| crystal | functional | remark | work of separation [J/m²] |
|---|---|---|---|
| Re(0001)/CrB-type VB(111) | ML-r2SCAN+rVV10 | this method failed a lab check | 5.44 |
| Sn(100) on ZnF2(110) (rutile structure) | ML-r2SCAN+rVV10 | this method failed a lab check | 0.47 |
| W(110)/Co2Si-type Ni₂Si(210) | ML-r2SCAN+rVV10 | this method failed a lab check | 4.84 |
| CoAl(110)/ζ-Fe2N-type Mo₂C(111) | ML-r2SCAN+rVV10 | this method failed a lab check | 3.30 |
| Ag(111) on B-ended Mo2B(001) (CuAl2 structure) | ML-r2SCAN+rVV10 | this method failed a lab check | 2.44 |
| K(110) on YVO4(100) (zircon structure) | ML-r2SCAN+rVV10 | this method failed a lab check | 0.73 |
| Sr(001)/rutile-type MgF₂(101) | ML-r2SCAN+rVV10 | this method failed a lab check | 0.61 |
| Zn(0001)/FeSi-type RhSi(110) | ML-r2SCAN+rVV10 | this method failed a lab check | 1.70 |
| Na(110)/fluorite-type PbF₂(110) | ML-r2SCAN+rVV10 | this method failed a lab check | 0.76 |
| Nb(110)/ζ-Fe2N-type W₂C(111) | ML-r2SCAN+rVV10 | this method failed a lab check | 4.40 |
| Bi(0001)/V-terminated 211 MAX-type V₂AlC(0001) | ML-r2SCAN+rVV10 | this method failed a lab check | 1.84 |
| Pd(111) on WSi-ended W5Si3(110) (W5Si3 structure) | ML-r2SCAN+rVV10 | this method failed a lab check | 4.95 |
| Pd(001)/HfO₂(100) (polar orthorhombic hafnia type) | ML-r2SCAN+rVV10 | this method failed a lab check | 1.39 |
| Ni(111)/ThH2-type Pt₂Si(100) | ML-r2SCAN+rVV10 | this method failed a lab check | 3.65 |
| RuAl(110)/rock salt-type VN(001) | ML-r2SCAN+rVV10 | this method failed a lab check | 2.50 |
| Sn(100)/anti-rutile-type Ti₂N(101) | ML-r2SCAN+rVV10 | this method failed a lab check | 2.40 |
| Ru(0001)/anti-rutile-type Ti₂N(110) | ML-r2SCAN+rVV10 | this method failed a lab check | 4.14 |
| Hf(0001)/SrO-terminated cubic perovskite-type SrTiO₃(001) | ML-r2SCAN+rVV10 | this method failed a lab check | 1.57 |
| Bi(0001)/matlockite-type LaOBr(001) | ML-r2SCAN+rVV10 | this method failed a lab check | 0.22 |
| Sc(0001)/rock salt-type TiN(001) | ML-r2SCAN+rVV10 | this method failed a lab check | 2.79 |
| Ru(0001) on TiC(001) (rock salt structure) | ML-r2SCAN+rVV10 | this method failed a lab check | 3.80 |
| Rh(001)/CuAl2-type Mo₂B(101) | ML-r2SCAN+rVV10 | this method failed a lab check | 5.49 |
| Mo(110)/Al-terminated 211 MAX-type Ti₂AlC(0001) | ML-r2SCAN+rVV10 | this method failed a lab check | 4.26 |
| RuAl(110) on TiC(110) (rock salt structure) | ML-r2SCAN+rVV10 | this method failed a lab check | 4.65 |